orthorhombic CoTeO3 (Pnma) | ML-r2SCAN+U (remark: without LO-TO splitting) | highest-frequency Γ mode without LO–TO splitting 693 cm⁻¹
hexagonal Ba3BeN3 (P6_3/m) | ML-r²SCAN (remark: without LO-TO splitting) | highest-frequency Γ mode without LO–TO splitting 1039 cm⁻¹
Ba5V3O12F apatite | ML-r²SCAN (remark: without LO-TO splitting) | highest-frequency Γ mode without LO–TO splitting 897 cm⁻¹
triclinic Nb2O5 (P1) | ML-r2SCAN+U (remark: without LO-TO splitting) | highest-frequency Γ mode without LO–TO splitting 929 cm⁻¹
Mg3VSb2AsP2O18 (P1) | ML-r2SCAN+U (remark: without LO-TO splitting) | highest-frequency Γ mode without LO–TO splitting 1096 cm⁻¹
triclinic MgBa2F6 (P-1) | ML-r2SCAN+rVV10 (remark: without LO-TO splitting) | highest-frequency Γ mode without LO–TO splitting 491 cm⁻¹
triclinic KTe3O5N4H (P-1) | ML-r²SCAN (remark: without LO-TO splitting) | highest-frequency Γ mode without LO–TO splitting 3203 cm⁻¹
CsGdBeTe3 (Cmm2) | ML-r²SCAN (remark: without LO-TO splitting) | highest-frequency Γ mode without LO–TO splitting 444 cm⁻¹
cubic Fe2Bi3Si (Fd-3m) | ML-r²SCAN (remark: without LO-TO splitting) | highest-frequency Γ mode without LO–TO splitting 342 cm⁻¹
YBO3 (R-3c) | ML-PBE0 (remark: without LO-TO splitting) | highest-frequency Γ mode without LO–TO splitting 1273 cm⁻¹
monoclinic Cu3AsTe3Cl (Cm) | ML-r²SCAN (remark: without LO-TO splitting) | highest-frequency Γ mode without LO–TO splitting 234 cm⁻¹
monoclinic LaNbO4 (P2/c) | ML-HSE (remark: without LO-TO splitting) | highest-frequency Γ mode without LO–TO splitting 807 cm⁻¹
triclinic Ba3Nb32VO56 (P1) | ML-r²SCAN (remark: without LO-TO splitting) | highest-frequency Γ mode without LO–TO splitting 749 cm⁻¹
orthorhombic KC3ON4H (Fdd2) | ML-r2SCANh (remark: without LO-TO splitting) | highest-frequency Γ mode without LO–TO splitting 3168 cm⁻¹
Er2PtO5 (P21/c) | ML-r²SCAN (remark: without LO-TO splitting) | highest-frequency Γ mode without LO–TO splitting 711 cm⁻¹
tetragonal Nd3Al5O12 (P-42_1m) | ML-HSE06+D3 (remark: without LO-TO splitting) | highest-frequency Γ mode without LO–TO splitting 892 cm⁻¹